Estimates, from a fitted model

For each compound: ML-estimated bulk modulus [GPa]; ML-estimated melting temperature [K]
cesium copper iodide CsCuI3, 13.1 706
dysprosium barium aluminum oxide Dy2BaAl2O7, 162 2055
chromium scandium telluride CrSc0.046Te0.874, 51 1315
chromium iron oxide CrFeO2, 156 2052
As10Ce7Li8 (No. 65), 57 1623
yttrium antimonide YSb2, 60 1484
BaCuSbF, 54 1271
CsCo(SO4)2, 32.6 1010